The following values are all machine-learning estimates of the named functional's results, rather than calculations or measurements. Some random noise has been added.

The work of separation after relaxation that ML-estimated DFT-r2SCAN assigns to Ti-terminated Ti5Si3(10-11) coated with Ag(111), with N at 1 monolayer coverage at the boundary (remark: not checked against measurements) is 0.27 J m-2.
Our ML-estimated r2SCAN+rVV10 estimate of the work of separation for Ag(111) on CaMoO4(112) with a sheet density of 2.0e14 C atoms per cm² between them (remark: this method failed a lab check: a work of adhesion's change between two substrates) is 0.6 J m-2.
Going by ML-estimated r2SCAN+rVV10, the work of separation (relaxed separated slabs minus the joined interface, per unit area, with the impurity on its preferred side) for V(110) on Zr-terminated Zr2SnC(0001) with O at 8.2 atoms per nm² between them (remark: this method has passed no lab check, and failed one on pairs that react) should be 2.9 J m-2.
Using ML-estimated DFT-r2SCAN, we find that the work of adhesion (energy per area to part the interface into relaxed surfaces, leaving the impurity where the energy is lower) for Mo(110) in contact with La2O3(0001) across an interface containing Al at 11.2 atoms per nm² (remark: not checked against measurements) is about 1.5 J m-2.
If ML-estimated r2SCAN+rVV10 is used for Ta(110) bonded to AlF3(10-10) with S at a coverage of 0.62 ML in between (remark: this method failed a lab check: a work of adhesion's change between two substrates), the resulting relaxed separation work is 0.3 J m-2.
With ML-estimated DFT-r2SCAN, the work of separation after relaxation for Ag(111)/MoO2(010) with P at 6.5 atoms per nm² between film and substrate (remark: not checked against measurements) is 0.2 J m-2.
Note on the Pb(111)/Nb-terminated NbB2(0001) interface with 3/4 ML of F (remark: this method has passed no lab check, and failed one on pairs that react): relaxed work of separation (cost per unit area of detaching the film, with the impurity on the more favourable face) with ML-estimated r2SCAN+rVV10 is 1.0 J m-2.
The ML-estimated r2SCAN+rVV10 result for the work of separation (relaxed separated slabs minus the joined interface, per unit area, with the impurity on its preferred side) of In(101) in contact with Nb-terminated NbB2(0001) across an interface containing H at 1/2 monolayer coverage (remark: this method has passed no lab check, and failed one on pairs that react) is 2.2 J m-2.
When the Sn(100)/corundum-structured Al2O3(0001) stack with C at a coverage of 3/4 ML between the layers (remark: not checked against measurements) is treated with ML-estimated DFT-r2SCAN, the relaxed work of adhesion is 0.75 J m-2.
We report the ML-estimated r2SCAN+rVV10 relaxed work of separation for TiN(001) on SrF2(110) with 0.34 ML of P between them (remark: this method failed a lab check: a work of adhesion's change between two substrates) as about 0.33 J m-2.
Question: For Cu(111) on Ru-terminated RuSi(111) with 9.8 atoms/nm² of N trapped beneath the film (remark: this method has passed no lab check, and failed one on pairs that react), what is the work of separation (relaxed, with the impurity staying on whichever surface gives the lower energy) in ML-estimated r2SCAN+rVV10? Answer: 2.3 J m-2.
The entry for the Re(0001)/WO3(010) boundary decorated with 1.2e15 atoms/cm² of N (remark: not checked against measurements) records the ML-estimated DFT-r2SCAN interfacial work of separation as 0.24 J m-2.
The ML-estimated r2SCAN+rVV10 prediction for the relaxed work of separation (cost per unit area of detaching the film, with the impurity on the more favourable face) of Zr(0001) in contact with TiSi(110) across an interface containing O impurities at 8.8e14 cm⁻² (remark: this method has passed no lab check, and failed one on pairs that react) is 1.5 J m-2.
